# Values estimated by a neural network for real and hypothetical materials (not simulated directly)

When a neutral S vacancy in Na2ScAlS4 in P2/m (S-rich) is calculated with ML-r2SCAN, the ΔEf is 4.15 eV.
When the (100) face of monoclinic Nb2O8Te in C2/m, #12 is calculated with ML-r2SCAN, the VBM depth below vacuum is 8.21 eV.
We ran ML-r²SCAN+rVV10 with HSE06 band edges on a cubic LaN(100)/hexagonal AgCoO2(0001) stack and found that its valence band offset ΔEv (positive if lower in AgCoO2) is 0.71 eV.
When monoclinic PSb3Se6 in P2_1/m, #11 is calculated with ML-r²SCAN+rVV10, the mh is 0.69 mₑ.